Estimated by a model fitted to DFT

[ML-predicted r2SCAN+rVV10] orthorhombic Pd3S(001)/trigonal silica(10-10) interface (remark: this method failed a lab check: work of separation): work of separation = 1.62 J/m²
[ML-predicted r2SCAN+rVV10] Fm-3m Li2S(111) on P-31m SrSb2O6(11-20): work of separation = 0.7 J/m²
[ML-predicted r2SCAN+rVV10] ruthenium(0001)/magnesium carbonate (10−14) interface (remark: this method failed a lab check: a work of adhesion's change between two substrates): work of separation = 0.7 J/m²
[ML-predicted r2SCAN+rVV10] orthorhombic diniobium carbide (201)/hexagonal nickel arsenide (10-10) interface: work of separation = 2.91 J/m²
[ML-predicted r2SCAN+rVV10] CuPd(110)/calcium fluoride (110) interface (remark: this method failed a lab check: a work of adhesion's change between two substrates): work of separation = 0.69 J/m²
[ML-predicted r2SCAN+rVV10] I-4 ZnIn2Te4(100) on F-43m NbFeSb(110): work of separation = 1.64 J/m²
[ML-predicted r2SCAN+rVV10] rhombohedral LaCuO2(11-20)/rhombohedral RbLuO2(10-14) interface: work of separation = 0.65 J/m²
[ML-predicted r2SCAN+rVV10] cubic yttrium antimonide (100)/cubic Laves phase YRh2(111) interface: work of separation = 2.08 J/m²
[ML-predicted r2SCAN+rVV10] P-3m1 CaZn2P2(10-11) on P4/nmm BiOBr(001): work of separation = 0.39 J/m²
[ML-predicted r2SCAN+rVV10] tetragonal Y2BiO2(001)/orthorhombic tungsten diphosphide (010) interface: work of separation = 2.35 J/m²
[ML-predicted r2SCAN+rVV10] monoclinic cobalt monogermanide (100)/rhombohedral PdCoO2(0001) interface: work of separation = 4.3 J/m²
[ML-predicted r2SCAN+rVV10] tetragonal dimolybdenum boride (001)/inverse perovskite Ti3AlN(100) interface: work of separation = 3.89 J/m²
[ML-predicted r2SCAN+rVV10] cubic tantalum carbide (100)/B1 neodymium monotelluride (100) interface: work of separation = 1.31 J/m²
[ML-predicted r2SCAN+rVV10] tetragonal chromium dioxide (100)/cubic Pd13Te3(100) interface: work of separation = 1.64 J/m²
[ML-predicted r2SCAN+rVV10] tantalum nitride (11-20) (P-6m2)/orthorhombic Ag3Sn(100) interface: work of separation = 2.25 J/m²
[ML-predicted r2SCAN+rVV10] Pm-3m TiIr3(100) on F-43m ScPdSb(110) (remark: this method failed a lab check: work of separation): work of separation = 3.45 J/m²